## Y3Rh2Al3 (space group No. 189)
ML-DFT (r2SCAN) results
formation energy: -0.70 eV per atom

## Sn3CS2O2 (space group R3)
ML-DFT (r2SCAN) results
estimated band gap: 2.08 eV